# Properties predicted by machine learning for real and hypothetical materials

At the ML-r2SCAN+rVV10 level, Mg2CdGa2Se6 [No. 123] shows an effective mass (holes) of 0.93 m0.
At the ML-r2SCAN+rVV10 level, Sr3Ag2S2O8 [No. 2] shows an effective mass (holes) of 1.88 m0.
At the ML-r2SCAN level, Cs2KSc3F12 [No. 166] shows an effective mass (holes) of 17.2 m0.
At the ML-r2SCAN+rVV10 level, CuN2F2 [No. 12] shows an effective mass (holes) of 12.0 m0.
According to ML-r2SCAN+rVV10, K4BaMoH7C9I8 [No. 2] has an effective mass (holes) of 5.0 m0.
According to ML-r2SCAN+rVV10, C2Ga2P6 [No. 14] has an effective mass (holes) of 0.42 m0.
At the ML-r2SCAN level, K3Cu2Cl9 [No. 164] shows an effective mass (holes) of 1.59 m0.
At the ML-r2SCAN+rVV10 level, GaSiTe [No. 166] shows an effective mass (holes) of 0.287 m0.